# Output of a DFT surrogate for known or invented materials (not calculations)

Compound, Functional, Remark, E_form [eV per atom]
"Co–Fe–B glass (46 at.% Co, 23 at.% Fe and 31 at.% B)", ML-DFT (r2SCAN), a learned potential made the glass, -0.03
"amorphous Ca–C–H (50 at.% Ca, 36 at.% C and 14 at.% H, mass density 2.383 g cm⁻³)", ML-r2SCAN+rVV10, a learned potential made the glass, -0.11
"amorphous As–Sb–Te (17 at.% As, 55 at.% Sb and 28 at.% Te)", ML-r2SCAN+rVV10, a learned potential made the glass, 0.08
amorphous Sn79In14Zn7 oxide, ML-r2SCAN+rVV10, a learned potential made the glass, -1.74
amorphous Ta40B42Sc18, ML-DFT (r2SCAN), a learned potential made the glass, -0.32
amorphous Hf₀.₄₄Ga₀.₂₃Zn₀.₁₉W₀.₁₄Ox, ML-r2SCAN+rVV10, a learned potential made the glass, -2.78
amorphous Zr65Bi35 oxide, ML-r2SCAN+rVV10, a learned potential made the glass, -2.92
"Co–Si–P glass (63 at.% Co, 16 at.% Si and 21 at.% P)", ML-DFT (r2SCAN), a learned potential made the glass, -0.24